# Values estimated by a neural network for real and hypothetical materials

* Pnnm PtO$_{2}$(100) on P3$_{1}$21 BaZnO$_{2}$(01-12): ML-r2SCAN+rVV10 (remark: this method failed a lab check) interfacial work of separation 2.20 J m⁻²
* Fm-3m SrSe(100) on P4/mmm CuAu(101): ML-r2SCAN+rVV10 (remark: this method failed a lab check) interfacial work of separation 0.97 J m⁻²
* R3m InSe(0001) on Fm-3m Cu(100), lattice match 3: ML-r2SCAN+rVV10 (remark: this method failed a lab check) interfacial work of separation 0.92 J m⁻²
* R3m CsGeI$_{3}$(11-20) on Pm-3m CaSnS$_{3}$(100), lattice match 3: ML-r2SCAN+rVV10 (remark: this method failed a lab check) interfacial work of separation 0.27 J m⁻²
* P6$_{3}$/m Ba$_{4}$Ta$_{2}$O$_{9}$(0001) on P2$_{1}$/c La$_{2}$SiO$_{5}$(10-1): ML-r2SCAN+rVV10 (remark: this method failed a lab check) interfacial work of separation 0.90 J m⁻²
* P4$_{2}$/mnm IrO$_{2}$(100) on P-3m1 Sm$_{2}$O$_{2}$S(01-11): ML-r2SCAN+rVV10 (remark: this method failed a lab check) interfacial work of separation 1.57 J m⁻²
* I-42d CdGeAs2(101) on Pa-3 PtP2(110): ML-r2SCAN+rVV10 (remark: this method failed a lab check) interfacial work of separation 1.34 J m⁻²
* Cmcm BaPd(010) on Pnma SrNbO$_{3}$(010): ML-r2SCAN+rVV10 (remark: this method failed a lab check) interfacial work of separation 1.52 J m⁻²
* P4/mmm FePt(100) on F-43m SiGe(110): ML-r2SCAN+rVV10 (remark: this method failed a lab check) interfacial work of separation 3.73 J m⁻²
* Im-3m Mo(100) on P4/nmm LaSF(001): ML-r2SCAN+rVV10 (remark: this method failed a lab check) interfacial work of separation 1.99 J m⁻²
* Cmcm ScSi(001) on P-3m1 BaMg$_{2}$As$_{2}$(0001): ML-r2SCAN+rVV10 (remark: this method failed a lab check) interfacial work of separation 1.14 J m⁻²
* R3m InSe(0001) on Cmcm Pd$_{3}$S(001): ML-r2SCAN+rVV10 (remark: this method failed a lab check) interfacial work of separation 0.98 J m⁻²
* Fd-3m PrMg$_{2}$(110) on Fm-3m Cu(100): ML-r2SCAN+rVV10 (remark: this method failed a lab check) interfacial work of separation 2.50 J m⁻²
* I4$_{1}$/amd ZrSiO$_{4}$(110) on P-43m Cu$_{3}$TaSe$_{4}$(100): ML-r2SCAN+rVV10 (remark: this method failed a lab check) interfacial work of separation 0.45 J m⁻²
* Cm ScAl$_{3}$N$_{4}$(010) [wurtzite (11-20)] on F-43m GaN(110), lattice match 3: ML-r2SCAN+rVV10 (remark: this method failed a lab check) interfacial work of separation 3.29 J m⁻²
* Ibam SiS2(010) on F-43m AlP(110): ML-r2SCAN+rVV10 (remark: this method failed a lab check) interfacial work of separation 0.17 J m⁻²
* P4$_{1}$2$_{1}$2 SiO$_{2}$(100) on P4/nmm LaOBr(001): ML-r2SCAN+rVV10 (remark: this method failed a lab check) interfacial work of separation 0.96 J m⁻²
* Ibam SiS$_{2}$(010) on Fm-3m Rb$_{2}$S(110): ML-r2SCAN+rVV10 (remark: this method failed a lab check) interfacial work of separation 0.15 J m⁻²
* Pnma PtSi(101) on F-43m ZnS(110): ML-r2SCAN+rVV10 (remark: this method failed a lab check) interfacial work of separation 0.96 J m⁻²
* C222$_{1}$ Y$_{3}$TaO$_{7}$(110) on Pnma Ca$_{2}$GeO$_{4}$(010): ML-r2SCAN+rVV10 (remark: this method failed a lab check) interfacial work of separation 1.75 J m⁻²
* R-3m Sr$_{2}$NBr(10-14) on F-43m InP(111)A, lattice match 3: ML-r2SCAN+rVV10 (remark: this method failed a lab check) interfacial work of separation 1.06 J m⁻²
* Pnna GeAsSe(001) on Pm-3m CoAl(110): ML-r2SCAN+rVV10 (remark: this method failed a lab check) interfacial work of separation 1.36 J m⁻²
* F-43m InSb(110) on Fd-3m NdMg$_{2}$(110): ML-r2SCAN+rVV10 (remark: this method failed a lab check) interfacial work of separation 1.82 J m⁻²
* P2$_{1}$/m ZrS$_{3}$(001) on P-3m1 SnS$_{2}$(0001): ML-r2SCAN+rVV10 (remark: this method failed a lab check) interfacial work of separation 0.27 J m⁻²
* R-3m Cs$_{2}$O(0001) on I-42d CdGeAs$_{2}$(100): ML-r2SCAN+rVV10 (remark: this method failed a lab check) interfacial work of separation 0.43 J m⁻²
* Fd-3m Ge(110) on Pnma LaCrO3(100): ML-r2SCAN+rVV10 (remark: this method failed a lab check) interfacial work of separation 1.51 J m⁻²
* Fm-3m MgSe(100) on I23 Bi$_{12}$SiO$_{20}$(110): ML-r2SCAN+rVV10 (remark: this method failed a lab check) interfacial work of separation 0.68 J m⁻²
* P6$_{3}$/m Nb$_{3}$S$_{4}$(11-20) on Pca2$_{1}$ ZrO$_{2}$(100): ML-r2SCAN+rVV10 (remark: this method failed a lab check) interfacial work of separation 1.00 J m⁻²
* I4/mmm Sr2ZnN2(110) on P4/nmm LiOH(001): ML-r2SCAN+rVV10 (remark: this method failed a lab check) interfacial work of separation 0.56 J m⁻²
* R-3m NaErS$_{2}$(10-14) on Pm-3m TmMg(100): ML-r2SCAN+rVV10 (remark: this method failed a lab check) interfacial work of separation 1.38 J m⁻²
* P6$_{3}$/mmc Ti$_{3}$Al(0001) on F-43m ZnTe(110): ML-r2SCAN+rVV10 (remark: this method failed a lab check) interfacial work of separation 1.81 J m⁻²
* P-6m2 TaN(10-10) on P3121 GeO2(10-10): ML-r2SCAN+rVV10 (remark: this method failed a lab check) interfacial work of separation 1.96 J m⁻²